These calculated values have been blurred a little, so none is exact

{"formula": "monoclinic ZrO2", "sg": "P2_1/c, monoclinic", "case": "substitutional Ta on the Zr site next to substitutional Ga on the Zr site (TaZr–GaZr)", "xc": "approximate HSE06 hybrid DFT", "remark": "the host may rearrange around Ga_Zr–Ta_Zr(+2)", "(+/2+) double donor level below the conduction band [eV]": 4.41}
{"formula": "HfO2", "sg": "Pca21", "case": "Sr on Hf's site", "xc": "approximate HSE06 hybrid DFT", "remark": "the host may rearrange around Sr_Hf(+2); the host may rearrange around Sr_Hf(+1)", "(+/2+) double donor level above the valence band [eV]": 0.39}
{"formula": "4H-SiC", "sg": "P63mc", "case": "As on Si's site next to Ga on Si's site", "xc": "approximate HSE06 hybrid DFT", "E_bind for Fermi energy at mid-gap (energy released on pairing) [eV]": 0.57}
{"formula": "rutile SnO2", "case": "Sb_i diffusion, 3+ charge state", "xc": "approximate r2SCAN meta-GGA", "E_mig along [1 -1 0] [eV]": 1.44}
{"formula": "gallium antimonide GaSb", "case": "Ga-vacancy-assisted migration of Ga-site Y, 3- charge state", "xc": "approximate HSE06 hybrid DFT", "remark": "The lowest form's or the saddle's largest moves, in the smaller cell and then in HSE06, add up to over 0.8 Å, so HSE06's value is less sure", "energy barrier for three-dimensional migration [eV]": 2.6}
{"formula": "diamond cubic Si", "sg": "Fd-3m", "case": "Zn on Si's site next to a vacancy of Si", "xc": "approximate HSE06 hybrid DFT", "(−/0) acceptor level below the conduction band [eV]": 0.68}
{"formula": "hexagonal GeO2", "case": "O vacancy next to substitutional P on the Ge site (VO–PGe)", "xc": "approximate HSE06 hybrid DFT", "remark": "P_Ge–v_O(0) is lower with its parts further apart", "(−/0) acceptor level above the valence band [eV]": 4.75}
{"formula": "α-Al2O3", "sg": "R-3c", "case": "Ca on Al's site next to Si on Al's site", "xc": "approximate HSE06 hybrid DFT", "E_bind for Ca_Al[+] + Si_Al[+] ⇌ (Ca_Al-Si_Al)[2+] (energy released on pairing) [eV]": -0.27}
{"formula": "β-Si3N4", "sg": "P6_3/m, hexagonal", "case": "N vacancy next to Si on the N site (VN–SiN)", "xc": "approximate HSE06 hybrid DFT", "E_bind for Si_N[−] + V_N[−] ⇌ (Si_N-V_N)[2−] (energy released on pairing) [eV]": 1.41}
{"formula": "β-Ga2O3", "sg": "C2/m", "case": "Be on Ga's site next to N on O's site", "xc": "approximate HSE06 hybrid DFT", "remark": "Be_Ga–N_O(+2) has rearranged away from the named sites; the host may rearrange around Be_Ga–N_O(+2)", "E_bind for Be_Ga[0] + N_O[2+] ⇌ (Be_Ga-N_O)[2+] (energy released on pairing) [eV]": 2.13}
{"formula": "antiferrodistortive TiSrO3", "case": "substitutional Sc on the Ti site next to substitutional Na on the Sr site (ScTi–NaSr)", "xc": "approximate HSE06 hybrid DFT", "remark": "sensitive to the host's soft mode; the perfect host can distort, which the reference lacks; the host may rearrange around Na_Sr–Sc_Ti(0)", "E_bind for neutral defects (energy released on pairing) [eV]": 0.56}
{"formula": "zinc-blende BN", "case": "Co_i diffusion, 1+ charge state, unpaired electrons: 2", "xc": "approximate r2SCAN meta-GGA", "energy barrier for three-dimensional migration [eV]": 1.41}
{"formula": "wurtzite GaN", "sg": "P63mc", "case": "Cd on Ga's site next to interstitial F", "xc": "approximate HSE06 hybrid DFT", "remark": "Cd_Ga–F_i can rearrange into a lower defect; F_i can rearrange into a lower defect", "E_bind for Cd_Ga[−] + F_i[+] ⇌ (Cd_Ga-F_i)[0] (energy released on pairing) [eV]": 0.57}
{"formula": "α-quartz SiO2", "case": "As_i diffusion, 1+ charge state, unpaired electrons: 2", "xc": "approximate r2SCAN meta-GGA", "remark": "The lowest form's or the saddle's largest moves, in the smaller cell and then in HSE06, add up to over 0.8 Å, so HSE06's value is less sure", "E_mig along [0 0 1] [eV]": 0}
{"formula": "ordered Hf0.5Zr0.5O2", "sg": "Pc, monoclinic", "case": "H at an interstitial site next to substitutional C on the O site (H_i–C_O), ordered alloy structure", "xc": "approximate HSE06 hybrid DFT", "remark": "the host may rearrange around C_O–H_i(+7); C_O–H_i(+7) may not be converged; the host may rearrange around C_O(+6); C_O(+6) may not be converged", "E_bind for C_O[6+] + H_i[+] ⇌ (C_O-H_i)[7+] (energy released on pairing) [eV]": -0.32}
{"formula": "hexagonal La2O3", "case": "Zn_i diffusion, 2+ charge state", "xc": "approximate r2SCAN meta-GGA", "remark": "The lowest form's or the saddle's largest moves, in the smaller cell and then in HSE06, add up to over 0.8 Å, so HSE06's value is less sure", "energy barrier for migration within the (0 0 1) plane [eV]": 0.47}
{"formula": "aluminum nitride AlN", "case": "N vacancy next to substitutional Ge on the Al site (VN–GeAl)", "xc": "approximate HSE06 hybrid DFT", "remark": "a lower state of Ge_Al–v_N(-3) may be missing", "(3−/2−) triple acceptor level above the valence band [eV]": 4.83}
{"formula": "rhombohedral LaAlO3", "sg": "R-3c", "case": "Hf on Al's site next to a vacancy of O", "xc": "approximate HSE06 hybrid DFT", "E_bind for Hf_Al[+] + V_O[0] ⇌ (Hf_Al-V_O)[+] (energy released on pairing) [eV]": 0.12}